## RbTbS2 (10-14) on perovskite CaSnO3 (010)
ML-r2SCAN+rVV10 with HSE06 band edges results
remark: 4f levels left out
valence band offset Ev(RbTbS2) − Ev(CaSnO3): 1.82 eV

## LaCaSe2 in #141
ML-r2SCAN+rVV10 results
plasma energy: 3.88 eV

## InxGa1−xAs (x = 0.4375)/In0.25Al0.3125Ga0.4375Sb, pseudomorphic on In0.875Al0.125As(001)
ML-HSE06 with spin–orbit coupling results
remark: this method failed a lab check
conduction band offset Ec(In0.25Al0.3125Ga0.4375Sb) − Ec(In0.4375Ga0.5625As): 1.06 eV

## Sc6Al2O in P-3m1, neutral O vacancy, O-rich
ML-r²SCAN results
E_form: 6.43 eV

## Hf2CN2F6 in #127
ML-r²SCAN results
remark: without LO-TO splitting
highest optical phonon frequency at Γ: 2285 cm-1

## Pr2Sc3Si4 in Pnma, (101) surface
an ML model of the study of adsorption in HSE06 (starting from r2SCAN's structures) results
energy of sulfur adsorption with the Heyd–Scuseria–Ernzerhof (HSE06) functional: -3.32 eV

## W5PdLa4 in C2/m, (100) surface
ML-r²SCAN results
workfunction: 2.58 eV

## Rh (001) bonded to CaF2 (111)
ML-r2SCAN+rVV10 with HSE06 band edges results
Schottky barrier to the conduction band: 4.17 eV

## MoS2 in #194, N on the S site
ML-r2SCAN+rVV10 with HSE06 band edges results
remark: further charges may be stable
(0/−1) CTL above the VBM: 0.17 eV

## AlNi9Y2 in #44, (0 2 1) surface plane
ML-r²SCAN results
chlorine adsorption energy calculated with the r²SCAN functional: -2.44 eV

## a-Se–S (92 at.% Se and 8 at.% S)
ML-r2SCAN with HSE06's shift results
remark: a learned potential made the glass; this method failed a lab check
estimated optical band gap Eg from the Tauc plot: 1.51 eV

## Sn3W(AsO4)6 in R3
ML-HSE06 results
high-frequency relative permittivity: 3.04

## a-Si-Al-Sc-O-N (cation ratio Si:Al:Sc = 71:22:7, N/(N+O) = 0.1)
ML-HSE06 results
remark: a learned potential made the glass
estimated bandgap with tail states: 4.91 eV

## Be3B2O3N2 in #160
ML-r2SCAN and HSE06 results
static relative permittivity: 7.3

## ZrLa2Rh in #166
ML-PBEsol results
bulk modulus B0: 49.0 GPa

## NbAl2GaSiRh in #8
ML-r²SCAN results
estimated bandgap: 0.00 eV